Estimates, from a fitted model

# ML-estimated melting point T_m [K]; ML-estimated formation enthalpy [eV/atom]
CIO: 450 -0.39
Rb2Na5NbCrO9: 1100 -2.15
I4/m In0.95Rb0.05Tl0.89Cl3: 600 -1.25
I-42m Cs2SnHgS4: 1000 -0.91
LaSeCl: 1600 -2.50
Mg0.9Cd0.1: 810 -0.03
Cu9Pb20Y10: 1100 -0.41
ScO2: 2200 -3.31
EuGd3Cl12: 930 -2.56
FeRu3Br12: 590 -0.55
InClO: 1400 -1.70
K3BiF6: 980 -2.72
Sr3CoScS6: 1600 -1.94
K3CeBr6: 910 -2.12
BaNd2WO7: 2100 -3.24
AsPt: 1200 -0.43
Te2SbSe2I3: 580 -0.14
Pm-3m Co3Ge: 1400 -0.13
Tl2Si(AsSe3)2: 670 -0.32
AgH: 700 0.19
Cmc2_1 SbF5: 380 -2.26
Ni2FeBr: 1200 -0.29
Gd3Au: 1400 -0.51
Tb26Ru8Ga9: 1200 -0.54
Ho2Zn: 1300 -0.31
Pr5NdO10: 2300 -3.66
Cd3P8Si4Ag2: 1200 -0.24
GdMn4Al8: 1600 -0.34
AgF5Ir: 690 -1.46
Nb0.8Ni0.2: 1700 -0.09
RbC2: 980 0.05
Lu26In9Fe8: 1300 -0.38